# Neural-network predictions for possibly hypothetical materials

formula, space group, method, electron mass (in the ab plane) [m_e]
BaPtTeO6, P-31c, ML-r2SCAN meta-GGA, 2.46
tetragonal Al2 Te7 Zn4, "I-4, No. 82", ML-r2SCAN+rVV10, 0.255
trigonal As2 Ba1 Bi1 O8, "P-3, No. 147", ML-r2SCAN meta-GGA, 1.62
rhombohedral Nd1 O2 Rb1, "R-3m, No. 166", ML-r2SCAN meta-GGA, 0.60
hexagonal Br1 Cl1 Gd1 H1, "P6_3mc, No. 186", ML-r2SCAN+rVV10, 31
GdAlTeO6, P-31c, ML-r2SCAN+U, 0.74
tetragonal Cd4 Mg1 Se5, "I-4, No. 82", ML-r2SCAN+rVV10, 0.137
trigonal Cl6 Cs1 K1 Po1, "P312, No. 149", ML-r2SCAN+rVV10, 2.10
tetragonal Ga2 Mo1 O6, "P4_2/mnm, No. 136", ML-r2SCAN meta-GGA, 0.98
tetragonal Ba2 Ca1 O6 S1, "I4/m, No. 87", ML-r2SCAN meta-GGA, 0.72
rhombohedral SrCo2V2O8 (strontium cobalt vanadate), "R-3, No. 148", ML-r2SCAN+U, 4.9
Cs6K5Tl5Br16, R3m, ML-r2SCAN+rVV10, 0.97
Tl3Co6CuPt2S12, P-3m1, ML-r2SCAN meta-GGA, 0.69
Cs2KGa3F12, R-3m, ML-r2SCAN meta-GGA, 0.53
rhombohedral Cr1 O8 S2 Tl1, "R-3, No. 148", ML-r2SCAN+U, 11.9
trigonal K1 O3 Se1 Tl1, "P-3m1, No. 164", ML-r2SCAN meta-GGA, 0.59